Approximate values: calculated results with some random noise added.

The valence band offset E_v(first layer) − E_v(second layer) that approximate HSE06 with spin–orbit coupling assigns to the GaAs0.375Sb0.625/GaAs0.25Sb0.75 interface on InP(001) is about -0.22 eV.
The approximate r²SCAN prediction for the relative energy of the most stable configuration found at 4.52 Å separation (q = -1, closest pair set to zero) of In on Si's site next to Sn on Si's site in diamond cubic Si (Fd-3m) is about -0.16 eV.
Our approximate HSE estimate of the E_bind for neutral pair from neutral constituents (positive means attraction) for the molybdenum-nitrogen pair (Mo_W–N_S) in 2H-tungsten(IV) sulfide (P63/mmc) is -0.26 eV.
Within the approximate r²SCAN approximation, the segregation energy from bulk Si0.75Ge0.25 for Mg replacing Ge or Si at the interface between Si0.75Ge0.25 and the Si(001) substrate (impurity sheet density 0.84×10¹⁴ cm⁻²) (remark: the alloy is an ordered stand-in) takes the value about 0.0 eV.
The entry for orthorhombic Sb2S3(100) on top of tetragonal MgF2(100) records the approximate r²SCAN+rVV10 with HSE06 band edges valence band offset E_v(film) − E_v(substrate) as 5.26 eV.
If you need the E_bind for neutral pair from neutral constituents (positive means attraction) for the scandium-yttrium pair (Sc_Zr–Y_Zr) in monoclinic zirconium oxide (remark: the host may rearrange around Sc_Zr–Y_Zr(0)), approximate HSE gives 1.4 eV.
For the energy at the top of the highest solute-atom jump of diffusion of titanium-site indium via titanium vacancies in anatase titanium(IV) oxide (5- charge state) (remark: The guest and the vacancy have formal charges of one sign, so they may repel, and be kept together only by the definition), approximate HSE yields about 1.86 eV.
The approximate HSE metastable (4−/5−) level's depth below the conduction band minimum for the hafnium-phosphorus pair (Hf_Si–P_Si) in beta-trisilicon tetranitride (remark: some electrons of Hf_Si–P_Si(-5) may be the host's own; Hf_Si–P_Si(-5) may not be converged) is about 0.0 eV.
According to approximate HSE, the (0/−) level's depth below the conduction band minimum for the selenium-vacancy pair (Se_P–V_In) in indium monophosphide (remark: Se_P–v_In can rearrange into a lower defect) equals about 0.66 eV.
For an yttrium-on-hafnium substitution in ferroelectric orthorhombic hafnium dioxide (remark: the host may rearrange around Y_Hf(+1)), approximate r²SCAN gives the (+/0) level relative to the valence band maximum as about 0.2 eV.
The approximate r²SCAN+rVV10 with HSE06 band edges value of the conduction band offset E_c(top layer) − E_c(bottom layer) for a WTeS/HfSeS van der Waals heterostructure is 0.95 eV.
Question: For diffusion of nickel-site molybdenum via nickel vacancies in nickel, what is the activation energy for diffusion in approximate r²SCAN? Answer: about 2.5 eV.
For the beryllium-silicon pair (Be_B–Si_B) in h-boron nitride (P63/mmc), approximate HSE gives the E_bind for (Be_B-Si_B)^0 formed from Be_B^- + Si_B^+ (positive means attraction) as about 1.31 eV.
Estimated E_bind for neutral pair from neutral constituents (positive means attraction) for the magnesium-vacancy pair (Mg_B–V_B) in h-boron nitride (remark: Mg_B–v_B(0) can rearrange into a lower defect; Mg_B–v_B(0) has rearranged away from the named sites; Mg_B–v_B can rearrange into a lower defect; v_B can rearrange into a lower defect) (approximate HSE): 2.79 eV.
In approximate r²SCAN, the band offset shift (GaP − Si) associated with the GaP/Si(001) heterojunction with Mg replacing an interfacial Si atom (impurity sheet density 1.69×10¹⁴ cm⁻²) is about 0.5 eV.
